Learned estimates of DFT results for known or invented materials (not simulated directly)

Q: What does ML-HSE06+SOC give for the Al0.4375Ga0.5625As0.9375Sb0.0625/GaAs1−xSbx (x = 0.125) heterojunction, coherently strained to (001)-oriented InP (remark: this method failed a lab check)?
A: The electron barrier from Al0.4375Ga0.5625As0.9375Sb0.0625 into GaAs0.875Sb0.125 is -0.4 eV.

Task: estimate the ML-r2SCAN meta-GGA result for the SrIrIn6(0 0 1) surface (Pmma, orthorhombic).
Answer: work function φ 3.5 eV